Surrogate-model predictions

## baddeleyite-type hafnium oxide, complex formed by a substitutional lutetium impurity at the hafnium site and a substitutional phosphorus impurity at the oxygen site (LuHf–PO)
ML-estimated HSE06 results
remark: shallow levels aren't counted
transition level above valence band (+6/+4): 1.36 eV

## hexagonal gallium nitride, complex formed by a substitutional cadmium impurity at the gallium site and manganese at an interstitial site (Cd<sub>Ga</sub>–Mn<sub>i</sub>)
ML-estimated HSE06 results
remark: shallow levels aren't counted
transition level above valence band (0/-1): 2.9 eV

## wurtzite aluminum nitride (#186), complex formed by a substitutional carbon impurity at the aluminum site and vanadium at an interstitial site
estimated HSE06 results
remark: shallow levels aren't counted
transition level above valence band (+4/+3): 1.27 eV

## diamond (carbon), complex formed by a substitutional silver dopant and the vacancy (AgC–VC)
surrogate HSE06 results
remark: shallow levels aren't counted
transition level above valence band (-1/-2): 3.33 eV